README: all listed values are machine-learned estimates of what the stated method would give and should not be cited as calculations or measurements. Some random noise has been added.

With the ML-estimated HSE06 functional, the neutral-pair binding energy for interstitial Na immediately neighbouring the Ru interstitial in SiGe works out to 1.0 eV.
The predicted best-site segregation energy (interface minus semiconductor interior) for the Li interstitial where amorphous SiO2 meets Ge(001) (remark: an idealized interface; a learned potential made the glass), using ML-estimated r2SCAN, is about -3.2 eV.
Estimated neutral binding energy (referenced to the two isolated neutral defects, positive if pairing is favoured) for B on the Si sublattice and an interstitial Ru atom side by side in Si (ML-estimated HSE06): 1.30 eV.
Checked the ML-estimated HSE06 neutral-pair binding energy for La at a site normally held by Hf and a single Au atom replacing Hf in adjacent positions in the HfSiO4 (I41/amd) lattice and got 0.6 eV.
Within the ML-estimated r2SCAN approximation, the interfacial segregation energy for the Cl_i defect located at the Si(001)/YZn boundary (remark: an idealized interface) takes the value -5.8 eV.
For Ag(111) on SnO2(100) (rutile structure) with C at an areal density of 9.2 nm^-2 between them (remark: this method failed a lab check: a work of adhesion's change between two substrates), the impurity-modified work of separation at the ML-estimated r2SCAN+rVV10 level of theory is 0.4 J/m².
ML-estimated HSE06 | wurtzite GaN containing F substituting for N and the Cl interstitial as nearest neighbours | neutral complex binding energy | 5.1 eV
For reference, the ML-estimated r2SCAN relaxed interfacial work of separation for the Sb(0001)/B-ended aluminium diboride-type ZrB2(0001) boundary decorated with 1.9 N atoms per square nanometre (remark: not checked against measurements) is 0.40 J/m².
As for a defect pair in orthorhombic Si2N2O with one Ti atom in an interstitial position next to the Co_N substitutional defect, the association energy (energy released on pairing, with all species neutral) with ML-estimated HSE06 comes out at about 3.9 eV.
For the neutral complex binding energy for the nearest-neighbour pair of Mn at a site normally held by Hf and a vacancy left by a missing O atom in HfO2 (Pca21), the ML-estimated HSE06 value is about 4.0 eV.
At the ML-estimated r2SCAN level, the work of separation (relaxed separated slabs minus the joined interface, per unit area, with the impurity on its preferred side) for the In(101)/ScB2(10-11) (aluminium diboride structure) boundary decorated with 1/3 ML of Cl (remark: not checked against measurements) is 0.6 J/m².
For the nearest-neighbour configuration of the Ni_i defect and the Nb_i defect in La2O3 (P-3m1), the ML-estimated HSE06 binding energy (separated minus paired, all defects neutral) is about 1.4 eV.
The association energy (energy released on pairing, with all species neutral) for the Se_Te substitutional defect immediately neighbouring interstitial Ti in zinc-blende ZnTe, according to ML-estimated HSE06, is 0.5 eV.
